Properties predicted by machine learning (not simulated directly).

[ML-r²SCAN] Pd2AuAl (P4/mmm, tetragonal): solar absorptivity of the opaque material = 35 %
[ML-r²SCAN] Y4AlZn2Rh4Au (P2_1/m, monoclinic): solar absorptivity of the opaque material = 40 %
[ML-r²SCAN] Ni3Zn4 (Immm, orthorhombic): solar absorptivity of the opaque material = 37 %
[ML-r²SCAN+rVV10] RbCuZrTe2S (Cmcm, orthorhombic): solar absorptivity of the opaque material = 66 %
[ML-r²SCAN] Y3Rh2Sn3 (Fd-3m, cubic): solar absorptivity of the opaque material = 49 %
[ML-r²SCAN] MgCuAl (Amm2): solar absorptivity of the opaque material = 25 %
[ML-r²SCAN] Zr6As2Se (C2/m, monoclinic): solar absorptivity of the opaque material = 45 %
[ML-r²SCAN] EuRh2As2 (I4/mmm, tetragonal): solar absorptivity of the opaque material = 45 %
[ML-r²SCAN+rVV10] Ba3La12Sm8Te25Pb2 (I-4, tetragonal): solar absorptivity of the opaque material = 67 %
[ML-r²SCAN+rVV10] BaAg2Bi2 (I4/mmm): solar absorptivity of the opaque material = 51 %
[ML-r²SCAN] Sc6Zn5Ge (Cmmm, orthorhombic): solar absorptivity of the opaque material = 48 %
[ML-r²SCAN] La3Ga2Mn4 (C2/m): solar absorptivity of the opaque material = 43 %
[ML-r²SCAN] ZrPd2Zn (Pmmn, orthorhombic): solar absorptivity of the opaque material = 45 %
[ML-r²SCAN] Y5Fe10Cu9Ru6 (Cmcm, orthorhombic): solar absorptivity of the opaque material = 38 %
[ML-r²SCAN] GaCr2N4 (Fd-3m, cubic): solar absorptivity of the opaque material = 67 %
[ML-r²SCAN] Ba4Mg4Ga4SiAu3 (P-4m2, tetragonal): solar absorptivity of the opaque material = 43 %